These calculated values have been blurred a little, so none is exact

approximate HSE06 predicts that C on Si's site next to Si on C's site in 4H-SiC (P63mc) has a transition level above valence band (+1/0) of 0.03 eV.

approximate HSE06 gives aluminum incorporated on the hafnium sublattice neighboring yttrium incorporated on the hafnium sublattice in baddeleyite-type HfO₂ a binding energy (positive if they attract) (Al_Hf(-1) + Y_Hf(-1) → Al_Hf–Y_Hf(-2)) of 0.07 eV.

approximate HSE06 gives carbon incorporated on the nitrogen sublattice neighboring zinc incorporated on the gallium sublattice in GaN a binding energy (positive if they attract) (Fermi level at mid-gap) of -0.32 eV.

approximate HSE06 predicts that C on O's site next to Zn on Al's site in α-Al2O3 (R-3c) (remark: C_O–Zn_Al(-3) has rearranged away from the named sites) has a binding energy (positive if they attract) (C_O(-2) + Zn_Al(-1) → C_O–Zn_Al(-3)) of -0.5 eV.

approximate HSE06 predicts that an indium–oxygen divacancy in cubic In₂O₃ (remark: the host may rearrange around v_In–v_O(+3); the host may rearrange around v_In–v_O(+2)) has a transition level above valence band (+3/+2) of -0.24 eV.

approximate HSE06 gives boron incorporated on the silicon sublattice neighboring germanium incorporated on the silicon sublattice in quartz (SiO₂) (P3₂21) a transition level above valence band (0/-1) of 2.13 eV.

approximate HSE06 predicts that a substitutional aluminum atom neighboring a substitutional boron atom in cubic diamond (C) has a transition level above valence band (-1/-2) of 3.5 eV.

approximate HSE06 gives aluminum incorporated on the gallium sublattice neighboring a vacancy on the gallium sublattice in InGaZnO₄ (P2/m) (ordered alloy phase) (remark: Al_Ga–v_Ga can rearrange into a lower defect; v_Ga(-2) can rearrange into a lower defect; v_Ga can rearrange into a lower defect) a binding energy (positive if they attract) (Al_Ga(0) + v_Ga(-2) → Al_Ga–v_Ga(-2)) of -0.01 eV.

approximate HSE06 gives nitrogen incorporated on the oxygen sublattice neighboring interstitial lithium in ZnO a transition level below conduction band (+1/0) of 1.94 eV.

approximate HSE06 predicts that a substitutional tin atom neighboring a substitutional tellurium atom in Si has a binding energy (positive if they attract) (Sn_Si(0) + Te_Si(+2) → Sn_Si–Te_Si(+2)) of 0.44 eV.

approximate HSE06 gives interstitial oxygen neighboring interstitial oxygen in beta-Si₃N₄ (remark: O_i–O_i(-4) may not be converged; O_i–O_i can rearrange into a lower defect) a transition level below conduction band (-2/-4) of 1.59 eV.

approximate r2SCAN predicts that palladium interstitial migration in ordered Hf₀.₅Zr₀.₅O₂ (Pc) (ordered ferroelectric, neutral) has a migration barrier (along [1 0 0]) of 0.79 eV.

approximate HSE06 predicts that the boron–vacancy pair in Ge has a binding energy (positive if they attract) (Fermi level at the conduction band's bottom) of -0.55 eV.

approximate HSE06 gives an oxygen–scandium divacancy in C-type Sc₂O₃ (remark: the host may rearrange around v_O–v_Sc(+2)) a transition level above valence band (+2/-1) of 1.76 eV.

approximate r2SCAN predicts that Hf migration by the interstitial mechanism in Ga2O3 (C2/m) (β-phase, charge +4) (remark: In r2SCAN a form with the displaced host atom further from the guest, or the host further rearranged, lies up to 0.4 eV below the lowest compact form) has a migration barrier (along [0 0 1]) of 0.9 eV.

approximate HSE06 predicts that Ge on Zr's site next to Sc on Zr's site in monoclinic ZrO2 (P21/c) (remark: the host may rearrange around Ge_Zr–Sc_Zr(+1)) has a binding energy (positive if they attract) (Ge_Zr(+1) + Sc_Zr(0) → Ge_Zr–Sc_Zr(+1)) of 0.07 eV.

approximate r2SCAN gives iron interstitial migration in ZrSiO₄ (I4₁/amd) (zircon-type, neutral, unpaired electrons: 2) a migration barrier (along [0 0 1]) of 0.38 eV.

approximate r2SCAN gives ruthenium interstitial migration in La₂O₃ (P3̄m1) (hexagonal, +2 charge state) (remark: If the spin changes on the way, to 2 unpaired electrons, the barrier in r2SCAN could be as low as 2.71 eV; If the spin changes on the way, to 2 unpaired electrons, the barrier in HSE06 could be as low as 2.69 eV) a migration barrier (within the (0 0 1) plane) of 3.09 eV.

approximate r2SCAN predicts that antimony interstitial migration in GeO₂ (P4₂/mnm) (rutile, +3 charge state) has a migration barrier (in all three dimensions) of 2.2 eV.

approximate HSE06 gives chlorine interstitial migration in MgO (+1 charge state) a migration barrier (in all three dimensions) of 2.39 eV.

approximate r2SCAN gives vanadium migration by the interstitial mechanism in MoS2 (P63/mmc) (bulk 2H, charge +2, unpaired electrons: 3) (remark: r2SCAN's barrier changed by -0.14 eV from the smaller supercell to the larger, so it may not be converged in the cell's size) a migration barrier (within the (0 0 1) plane) of 1.06 eV.